1. SrCu7Se8 (strontium copper selenide) (I-4m2, #119): ML-r2SCAN heat of formation -0.41 eV atom⁻¹